Approximate values from a learned model for possibly hypothetical materials:

Within ML-r2SCAN, amorphous In46Sn28W26 oxide (remark: a learned potential made the glass) is found to have a static dielectric constant ε_0 of 15.1.